# Neural-network predictions for materials that may not exist (not simulated directly)

## AgInSiSe4 (Ibam, No. 72), Ag monovacancy
ML-HSE results
remark: further charges may be stable
transition level above valence band (0/-1): 0.16 eV

## Mg2Mn3SeS4 (I-4m2, No. 119), substitutional As on the Se site
ML-r2SCAN with HSE06 band edges results
remark: further charges may be stable
transition level above valence band (0/-1): 1.65 eV

## Ba2Sn (Pnma, No. 62), substitutional Ca on the Sn site
ML-r2SCAN with HSE06 band edges results
remark: further charges may be stable
transition level above valence band (0/-1): 0.30 eV

## Tl2P3 (Cmc21), C on P's site
ML-DD-RSH-CAM results
remark: further charges may be stable
transition level above valence band (0/-1): 0.33 eV

## LaSiScO5 (P31), Si vacancy
ML-HSE results
remark: further charges may be stable
transition level above valence band (0/-1): 2.13 eV

## Ba3Ca2Si2N6 (C2/c, No. 15), substitutional C on the N site
ML-DD-RSH-CAM results
remark: further charges may be stable
transition level above valence band (0/-1): 1.63 eV

## Al2Ge4O11 (P-1, No. 2), antisite Al on the Ge sublattice
ML-HSE results
remark: further charges may be stable
transition level above valence band (0/-1): 1.04 eV

## MoSeS (P-6m2), Se on Mo's site
ML-r2SCAN+rVV10 with HSE06 band edges results
remark: further charges may be stable
transition level above valence band (0/-1): 0.81 eV

## Nb3Sb2Te5 (I-43m, No. 217), substitutional N on the Te site
ML-r2SCAN with HSE06 band edges results
remark: further charges may be stable
transition level above valence band (0/-1): 0.76 eV

## In2MoO6 (P42/mnm, No. 136), substitutional Mg on the In site
ML-r2SCAN with HSE06 band edges results
remark: further charges may be stable
transition level above valence band (0/-1): 0.73 eV

## AgMg3InSe5 (P1), Ag on Mg's site
ML-HSE results
remark: further charges may be stable
transition level above valence band (0/-1): 0.57 eV

## ZnTe (F-43m), Cu on Zn's site
ML-HSE results
remark: further charges may be stable
transition level above valence band (0/-1): 0.23 eV

## Na2PtS3 (C2/m), Fe on Na's site
ML-HSE results
remark: further charges may be stable
transition level above valence band (0/-1): 2.21 eV

## AgHg2GaS4 (I-42m, No. 121), substitutional Li on the Hg site
ML-r2SCAN with HSE06 band edges results
remark: further charges may be stable
transition level above valence band (0/-1): 0.04 eV

## InSe (R3m, No. 160), substitutional Br on the Se site
ML-r2SCAN+rVV10 with HSE06 band edges results
remark: further charges may be stable
transition level above valence band (0/-1): 1.19 eV

## Zr6O11 (Pmm2, No. 25), substitutional N on the O site
ML-HSE results
remark: further charges may be stable
transition level above valence band (0/-1): 0.10 eV

## Fr12Pu3CrSiO18 (P21), W on Fr's site
ML-r2SCAN with HSE06 band edges results
remark: further charges may be stable
transition level above valence band (0/-1): 2.51 eV

## YSc3O6 (Ia-3), S on O's site
ML-r2SCAN with HSE06 band edges results
remark: further charges may be stable
transition level above valence band (0/-1): 5.04 eV

## Sr2LaPbClOF6 (P-6m2, No. 187), Cl monovacancy
ML-HSE results
remark: further charges may be stable
transition level above valence band (0/-1): 4.76 eV

## Ba2VN3 (Cmce, No. 64), substitutional C on the N site
ML-r2SCAN with HSE06 band edges results
remark: further charges may be stable
transition level above valence band (0/-1): 1.02 eV

## kesterite AgCuZnSnSe4, substitutional Al on the Sn site
ML-DD-RSH-CAM results
remark: further charges may be stable
transition level above valence band (0/-1): 0.14 eV

## Sr2Ge (Pnma, No. 62), Sr monovacancy
ML-HSE results
remark: further charges may be stable
transition level above valence band (0/-1): 0.02 eV

## Ca3TeO6 (P21/c), N on O's site
ML-HSE results
remark: further charges may be stable
transition level above valence band (0/-1): 2.55 eV

## Ca2AgScTe4 (P2/m), Fe on Sc's site
ML-r2SCAN+rVV10 with HSE06 band edges results
remark: further charges may be stable
transition level above valence band (0/-1): 0.22 eV